Task: estimate the ML-DFT (r2SCAN) result for MnIr6Ga5 in No. 71.
Answer: bulk modulus 244 GPa